Learned estimates of DFT results for materials that may not exist.

Formula & Space group & System & Method & Remark & Result \\
\hline
Na$_{4}$Pt$_{3}$TiO$_{8}$ & #12 & Cl$_{\mathrm{O}}$ center, in the growth that favours it most & ML-r2SCAN with HSE06 band edges & further charges may be stable & formation energy with Fermi level in mid gap 2.73 eV \\
LaAsO$_{4}$ & #14 & - & ML-G0W0 with spin-orbit coupling & - & predicted band gap 7.29 eV \\